Surrogate-model predictions

platinum (110) with a holmium (10-11) overlayer
functional: ML-r²SCAN+rVV10
work of separation: 5.45 J/m^2

Ti3B4 (001) with a protactinium nitride (100) overlayer
functional: ML-r²SCAN+rVV10
work of separation: 1.94 J/m^2

Pd7Se4 (010) with an YAg (110) overlayer
functional: ML-r²SCAN+rVV10
work of separation: 3.58 J/m^2

Pm-3m YbHg(110) on P4/nmm Ba2OTe(001)
functional: ML-r²SCAN+rVV10
remark: this method failed a lab check: work of separation
work of separation: 0.71 J/m^2

Fm-3m BaF2(111) on Immm RbO(011)
functional: ML-r²SCAN+rVV10
work of separation: 0.23 J/m^2

Fd-3m LaRu2(111) on Fm-3m KBr(110)
functional: ML-r²SCAN+rVV10
remark: this method failed a lab check: work of separation
work of separation: 0.56 J/m^2

Gd2BiO2 (101) with a ditungsten carbide (101) overlayer
functional: ML-r²SCAN+rVV10
work of separation: 2.6 J/m^2

potassium telluride (110) with a trivanadium silicide (110) overlayer
functional: ML-r²SCAN+rVV10
remark: this method failed a lab check: work of separation
work of separation: 0.95 J/m^2